Estimated by a model fitted to DFT

Within surrogate r2SCAN+rVV10, P6_3/mmc Dy(10-11) grown on I4_1/amd ThSiO4(100) (remark: this method failed a lab check: work of separation) is found to have an ideal work of separation of 1.86 J m-2.
Within surrogate r2SCAN+rVV10, I4/mmm La2BiO2(103) grown on P4/mmm FePt(001) is found to have an ideal work of separation of 2.1 J m-2.
Within surrogate r2SCAN+rVV10, the HfO2(001) (tetragonal zirconia structure)–Al(001) interface (remark: this method failed a lab check: a work of adhesion's change between two substrates) is found to have an ideal work of separation of 1.13 J m-2.
Within surrogate r2SCAN+rVV10, P2_13 PtAl(100) grown on P4_2/mcm AgTaF6(001) (remark: this method failed a lab check: work of separation) is found to have an ideal work of separation of 1.23 J m-2.
P4/mbm Hf3Si2(110) grown on R-3m B6As(10-11) was studied in surrogate r2SCAN+rVV10 (remark: this method failed a lab check: work of separation), where its ideal work of separation equals 3.55 J m-2.
Within surrogate r2SCAN+rVV10, Cmcm Zr3AlN(001) grown on P6_3/mmc InGaO3(0001) (remark: this method failed a lab check: work of separation) is found to have an ideal work of separation of 3.66 J m-2.
Within surrogate r2SCAN+rVV10, Pnma TiSi(210) on R-3c Al2O3(01-12) (remark: this method failed a lab check: work of separation) is found to have an ideal work of separation of 1.45 J m-2.
the LiAlO2(100) (γ-LiAlO2 structure)–Co(0001) interface was studied in surrogate r2SCAN+rVV10 (remark: this method failed a lab check: a work of adhesion's change between two substrates), where its ideal work of separation equals 0.7 J m-2.